Estimates for ideal, clean interfaces

| Formula | Method | Remark | Work of separation [J/m^2] |
|---|---|---|---|
| Pm3̄m LaMg(100)/I4̄2d ZnSnP₂(100) interface | ML-predicted r2SCAN+rVV10 | this method failed a lab check: work of separation | 2.97 |
| P3̄m1 Ti₂O(011̄1)/R3m NiS(112̄0) interface | ML-predicted r2SCAN+rVV10 | - | 2.91 |
| P4/nmm TaMoN(001)/I4̄2d AgAlTe₂(110) interface | ML-predicted r2SCAN+rVV10 | this method failed a lab check: work of separation | 0.86 |
| I4₁md TaAs(103)/F4̄3m ZnSe(110) interface | ML-predicted r2SCAN+rVV10 | this method failed a lab check: work of separation | 0.41 |
| Fm3̄m Al(111)/Pbcn MgNb₂O₆(100) interface | ML-predicted r2SCAN+rVV10 | this method failed a lab check: work of separation | 0.93 |
| C2/c NdB₃O₆(101̄)/Cmme Pb₂OClF(010) interface | ML-predicted r2SCAN+rVV10 | - | 0.38 |
| Fm3̄m Rb₂S(111)/P3̄1m SrSb₂O₆(112̄0) interface | ML-predicted r2SCAN+rVV10 | - | 0.74 |
| P4/nmm ZrSiSe(001) on Fm-3m Au(110) | ML-predicted r2SCAN+rVV10 | - | 0.89 |
| P6₃/mmc GaS(0001)/R3̄m RbDyO₂(0001) interface | ML-predicted r2SCAN+rVV10 | - | 0.22 |
| interface between Au(001) and BaO(110) | ML-predicted r2SCAN+rVV10 | this method failed a lab check: a work of adhesion's change between two substrates | 1.04 |
| Fm3̄m DyH₂(111)/P6₃/mmc Pm(0001) interface | ML-predicted r2SCAN+rVV10 | - | 1.9 |
| Pnma SrSnO₃(010)/Pbam PbZrO₃(001) interface | ML-predicted r2SCAN+rVV10 | - | 2.66 |